{"compound": "K3Y2ScS6", "space_group": "C2/m, #12", "system": "K_i, in the growth that favours it most", "method": "ML-r2SCAN with HSE06 band edges", "remark": "further charges may be stable", "defect formation enthalpy with the Fermi energy at midgap [eV]": 1.17}
{"compound": "Ga2Si2O7", "space_group": "P2/m, #10", "method": "ML-HSE", "estimated Eg [eV]": 5.71}
{"compound": "Ti6InSi", "space_group": "P-6m2, #187", "system": "(20-21) slab", "method": "ML-r²SCAN", "workfunction [eV]": 3.95}
{"compound": "BiOBr monolayer/Au(110)", "method": "ML-r2SCAN+rVV10", "work per unit area to rigidly separate the interface [J/m2]": 0.45}
{"compound": "Ti7OsO16", "space_group": "Immm, #71", "method": "ML-r2SCANh", "ΔHf [eV per atom]": -3.04}
{"compound": "LaSc3TaTi2Se10", "space_group": "P63/mcm, #193", "system": "(11-20) slab", "method": "ML-r²SCAN", "surface energy per unit area [J/m2]": 0.61}
{"compound": "Li4Cu2AlSn2BS10", "space_group": "P2221, #17", "system": "(3 1 0) slab", "method": "ML-r²SCAN", "ionization potential [eV]": 5.15}
{"compound": "germanium-arsenic-selenium glass (26 at.% Ge, 51 at.% As and 23 at.% Se)", "method": "ML-r2SCAN+rVV10", "remark": "a learned potential made the glass", "ΔEf [eV per atom]": 0.01}
{"compound": "Sr2Ag5Zn12", "space_group": "R-3m", "method": "ML-r²SCAN", "electrical resistivity at 300 K [μΩ·cm]": 25.0}
{"compound": "trisilicon tetranitride", "space_group": "P63/m, #176", "system": "Fe_Si, in the growth that favours it most", "method": "ML-r2SCAN with HSE06 band edges", "remark": "further charges may be stable", "defect formation enthalpy with the Fermi energy at midgap [eV]": 1.79}
{"compound": "GaAs0.875Sb0.125/CdS0.75Te0.25 heterojunction, (001) orientation, at the in-plane lattice constant of InP", "method": "ML-HSE06+SOC", "remark": "this method failed a lab check", "ΔEc (CdS0.75Te0.25 relative to GaAs0.875Sb0.125) [eV]": -0.12}
{"compound": "Zn0.1875Mg0.8125Se/In0.3125Ga0.6875As0.9375P0.0625 heterojunction, (001) orientation, at the in-plane lattice constant of ZnSe", "method": "ML-HSE06+SOC", "remark": "this method failed a lab check", "ΔEv (Zn0.1875Mg0.8125Se relative to In0.3125Ga0.6875As0.9375P0.0625) [eV]": -1.65}
{"compound": "melt-quenched amorphous Zr–Pb–O–N (37.7 at.% Zr, 1.2 at.% Pb, 30.6 at.% O and 30.6 at.% N)", "method": "ML-r²SCAN", "remark": "a learned potential made the glass", "ε(0)": 30.0}
{"compound": "Mg4FeNiTe2O12", "space_group": "Pmm2, #25", "method": "ML-r2SCAN+U", "hole mass [m₀]": 24.2}
{"compound": "RhGeTe", "space_group": "Pbca, #61", "system": "Se_Te", "method": "ML-r2SCAN with HSE06 band edges", "remark": "further charges may be stable", "transition level ε(-/0) measured from the VBM [eV]": 0.82}
{"compound": "BeMn2F6", "space_group": "I41/acd, #142", "method": "ML-HSE", "high-frequency dielectric constant": 2.13}
{"compound": "orthorhombic PdS2(001)/cubic TiN(100), fit 2", "method": "ML-r2SCAN+rVV10", "remark": "this method failed a lab check", "work of separation W_sep [J/m2]": 0.97}
{"compound": "Sb2P2SO", "space_group": "C2/m, #12", "method": "ML-r²SCAN", "ΔHf [eV per atom]": -0.45}
{"compound": "In0.6875Ga0.3125As0.1875P0.8125/In0.6875Al0.3125As heterojunction, (001) orientation, at the in-plane lattice constant of In0.375Al0.625As", "method": "ML-HSE06+SOC", "remark": "this method failed a lab check", "ΔEc (In0.6875Al0.3125As relative to In0.6875Ga0.3125As0.1875P0.8125) [eV]": -0.03}
{"compound": "film of CuAl on InAlAs2(110)", "method": "ML-r2SCAN with HSE06 band edges", "remark": "this method failed a lab check", "Schottky barrier to the conduction band [eV]": 0.48}
{"compound": "NbPt2 on c-BN(110)", "method": "ML-r²SCAN", "interface energy [J/m2]": 3.95}
{"compound": "crystalline RuAl/amorphous Al2O3 stack, with 7 interfacial O atoms per nm²", "method": "ML-r²SCAN", "remark": "a learned potential made the glass", "unrelaxed Wad [J/m2]": 2.34}
{"compound": "C16H14O2", "space_group": "P21212, #18", "method": "ML-r²SCAN", "ΔHf [eV per atom]": -0.10}
{"compound": "germanium-arsenic-antimony-tellurium-sulfur glass (19 at.% Ge, 33 at.% As, 11 at.% Sb, 15 at.% Te and 22 at.% S)", "method": "an ML model of a learned potential", "dens. [g/cm³]": 4.56}